ScMn6Sn2Ge4 (space group P6/mmm), (0001) surface
functional: ML-LDA
specific surface energy: 1.61 J/m^2